Compound & Space group & Method & Total (electronic + ionic) dielectric constant \\
\hline
trigonal BiMgIO6 & P312, trigonal & ML-DFT (r2SCAN) & 22.2 \\
tetragonal Lu2Si3O3N4 & P-42_1m, tetragonal & ML-DFT (r2SCAN) & 13.7 \\
cubic Ti7SiO16 & F-43m, cubic & ML-DFT (r2SCAN) & 49.5 \\
triclinic KAsTeSe6 & P-1, triclinic & ML-hybrid DFT (HSE06) & 12.2 \\
Ca3SiBr2 & C2/m & ML-r2SCAN and r2SCAN+rVV10 & 14.1 \\
KNbAgP2Se9 & P1 & ML-r2SCAN+rVV10 and HSE06 & 10.1 \\
tetragonal RhNbO4 & I4_1md, tetragonal & ML-r2SCANh & 37.4 \\
tetragonal K2CaF4 & I4/mmm, tetragonal & ML-DFT (r2SCAN) & 9.0 \\
tetragonal K14Nb2Se3S9O48 & P4_2/mnm, tetragonal & ML-DFT (r2SCAN) & 7.1 \\
cubic Ra2HfGeO6 & Fm-3m, cubic & ML-DFT (r2SCAN) & 24.2 \\
triclinic ScAl3Se3O3 & P-1, triclinic & ML-r2SCAN and r2SCAN+rVV10 & 9.7 \\
orthorhombic AgHfF5 & Immm, orthorhombic & ML-DFT (r2SCAN) & 7.6 \\
orthorhombic K2HgSiTe4 & Pmma, orthorhombic & ML-r2SCAN+rVV10 & 11.9 \\
monoclinic Ba2Ti3Ta4O18 & P2_1/c, monoclinic & ML-r2SCAN and HSE06 & 41.2 \\
rhombohedral cesium niobate (CsNbO3) & R3m, rhombohedral & ML-DFT (r2SCAN) & 20.9 \\
tetragonal GdBi2O4I & P4/mmm, tetragonal & ML-r2SCAN and HSE06 & 26.1 \\
orthorhombic CaLu2O4 & Pna2_1, orthorhombic & ML-DFT (r2SCAN) & 19.3 \\
Na2MgTe2 & Ibam & ML-r2SCAN and r2SCAN+rVV10 & 9.5 \\
triclinic Ag2Cr3Zr4Ge3O24 & P1, triclinic & ML-DFT (r2SCAN) & 12.0 \\
Li3LaSb2 & P-3m1 & ML-r2SCAN and r2SCAN+rVV10 & 25.4 \\
tetragonal cesium tetrachlorocadmate (Cs2CdCl4) & I4/mmm, tetragonal & ML-r2SCAN and r2SCAN+rVV10 & 7.3 \\
orthorhombic La2GeTiO7 & Ima2, orthorhombic & ML-DFT (r2SCAN) & 25.7 \\
monoclinic Y2O2(O2) & C2/m, monoclinic & ML-r2SCANh & 11.1 \\
monoclinic K3Hf3In2Co4Te4S9 & P2_1/c, monoclinic & ML-r2SCANh & 15.2 \\
monoclinic Li2NiO3 & C2/m, monoclinic & ML-r2SCAN+U and HSE06 & 13.4 \\
Sr3MgIrO6 & Pmmm & ML-PBEsol+U & 16.2 \\
SrAg2SiSe4 & I222 & ML-r2SCAN and r2SCAN+rVV10 & 13.1 \\
monoclinic LiLa2AsO6 & P2_1/c, monoclinic & ML-r2SCAN and HSE06 & 22.2 \\
monoclinic In2SbSe2 & C2/m, monoclinic & ML-r2SCAN and r2SCAN+rVV10 & 14.8 \\
triclinic BaSrSiZrO6 & P-1, triclinic & ML-DFT (r2SCAN) & 26.1 \\
orthorhombic SmAgSe2 & P2_12_12_1, orthorhombic & ML-DFT (r2SCAN) & 17.4 \\
IrAlSSe & I212121 & ML-DFT (r2SCAN) & 14.1 \\